| Crystal | Symmetry | System | Functional | Remark | Result |
|---|---|---|---|---|---|
| caesium thiocyanate | Pnma, No. 62 | H in an interstitial position (H_i), under the most favorable growth conditions for the defect | ML-r2SCAN+rVV10 with HSE06 band edges | further charges may be stable | E_form (EF at midgap) 2.1 eV |
| Pt2Ge | Pnma, No. 62 | - | ML-DFT (r2SCAN) | - | bare plasma frequency ωpl 4.0 eV |
| CdMgTe (12.5% Cd)/In0.25Al0.4375Ga0.3125Sb heterojunction on In0.875Al0.125As(001) | - | - | ML-HSE06 + SOC | this method failed a lab check | barrier height for electrons going from the first layer to the second layer -0.3 eV |
| BaSi2O5 | Pnma | interstitial O, in the growth that favours it most | ML-r2SCAN with HSE06 band edges | further charges may be stable | E_form (EF at midgap) 2.3 eV |
| Sb15PdAl4 | P4/mmm | - | ML-DFT (r2SCAN) | - | estimated bandgap 0.0 eV |
| YWN3 | R3c, No. 161 | - | ML-DFT (r2SCAN) | - | static relative permittivity 62 |
| Sc2MoAs2O11 | I-42m | - | ML-r2SCAN+U | - | static relative permittivity 13 |
| AgInSeTe | Cc | - | ML-r2SCAN and r2SCAN+rVV10 | - | ε_inf 9 |
| Ba8In3Ga2 | Cmmm | - | ML-DFT (r2SCAN) | - | estimated bandgap 0.0 eV |
| Mo2N/InAlAs2(110) | - | - | ML-DFT (r2SCAN) | - | interfacial energy σ 1.2 J/m^2 |
| Li2MoTe3 | Cm, No. 8 | (111) surface plane | ML-DFT (r2SCAN) | - | work function Φ 4.6 eV |
| Al2GeO4F2 | Pnma | - | ML-DFT (r2SCAN) | - | isotopically pure average lattice thermal conductivity at 300 K (r2SCAN, BTE) 22 W/m·K |
| Ba3Ga5 | Cmcm, No. 63 | V_Ga migration, path: the easiest | ML-r2SCAN on a learned potential's paths | - | migration energy barrier 1.2 eV |
| CsNa2VS4 | Ama2, No. 40 | vanadium antisite on the Na site, under the most favorable growth conditions for the defect | ML-r2SCAN with HSE06 band edges | further charges may be stable | E_form (EF at midgap) 0.8 eV |
| cubic K2O(110)/tetragonal BaTiO3(100) junction | - | - | ML-r2SCAN+rVV10 with HSE06 band edges | - | barrier height for holes going from the film to the substrate 0.7 eV |
| MgTi6O15 | Cm | - | ML-hybrid DFT (HSE06) | - | estimated bandgap 3.4 eV |